Crystal & Functional & Remark & Work of separation with slabs frozen at the interface geometry [J m⁻²] \\
\hline
largely disordered Tl3Hf on amorphous HfSiO4 with 2 O/nm² between them & ML-DFT (r2SCAN) & a learned potential made the glass & 1.5 \\
amorphous Al2O3–crystalline Zr3Be interface, with 2 interfacial O atoms per nm² & ML-DFT (r2SCAN) & a learned potential made the glass & 3.4 \\
amorphous Al2O3–OsHf interface & ML-DFT (r2SCAN) & a learned potential made the glass & 3.3 \\
amorphous HfO2–Zr3Si interface & ML-DFT (r2SCAN) & a learned potential made the glass & 3.3 \\